Machine-learning estimates, not calculations

Within ML-predicted HSE06, P on Si's site next to interstitial Cr in β-Si3N4 (P63/m) (remark: shallow levels aren't counted) is found to have a transition level above valence band (0/-1) of 3.62 eV.

Within estimated r2SCAN, interstitial nickel diffusion in hafnium oxide (Pca21) (polar orthorhombic, +3 charge state) is found to have a migration barrier of 2.5 eV.